At the ML-r2SCAN with HSE06's shift level, amorphous 82.9SiO2–10.5K2O–6.6MgO (mol%) (remark: a learned potential made the glass; this method failed a lab check) shows an estimated E_Tauc of 6.53 eV.